According to ML-HSE06 + spin-orbit coupling, the junction between InAs and InGaP (93.75% In), coherently strained to (110)-oriented InP (remark: this method failed a lab check) has a VBM of the first layer relative to the second layer of 0.63 eV. According to ML-r²SCAN+rVV10 with HSE06 band edges, Fm-3m K2O(110) on Fd-3m La2Zr2O7(110) has a VBM of the film relative to the substrate of 1.93 eV.